All values below are estimates from a machine-learned model of what the named method would give, not calculations or measurements. Some random noise has been added.

We report the surrogate r2SCAN bulk-to-interface transfer energy (dopant energy at the best interface site minus that in the semiconductor) for one Pd atom in an interstitial position at the buried interface of HfN (rock salt)-covered Si(110) (remark: an idealized interface) as -0.7 eV.
Surrogate r2SCAN interface segregation energy for a single N atom replacing Si at the buried interface of Mo-covered Si(111) (remark: an idealized interface): about -2.0 eV.
Method: surrogate r2SCAN; property: best-site segregation energy; structure: interstitial Mo placed at the Mn5Ge3 (Mn5Si3 type)-on-SiGe(110) interface (remark: an idealized interface); value: -2.23 eV.
Question: For Zn on a host lattice site located at the Si(001)/amorphous TiO2 boundary (remark: an idealized interface; a learned potential made the glass), what is the interfacial dopant segregation energy in surrogate r2SCAN? Answer: about -0.70 eV.
Entry for substitutional As at the boundary between Si(111) and a film of NbNi3 (relaxed from COD 1522733) (remark: an idealized interface): surrogate r2SCAN segregation energy (negative when the best interface site is more stable than a site inside the semiconductor) = about -0.22 eV.
Surrogate r2SCAN puts the dopant segregation energy (positive if the dopant prefers the semiconductor interior to every interface site) for one Be atom in place of a host Ge atom at the interface that Ge(110) forms with Ti5Si3 (remark: an idealized interface) at about -1.35 eV.
Using surrogate r2SCAN, we find that the bulk-to-interface transfer energy (dopant energy at the best interface site minus that in the semiconductor) for Ag at an interstitial site at the interface of Sc2Sb on SiGe(001) (remark: an idealized interface) is about -2.0 eV.
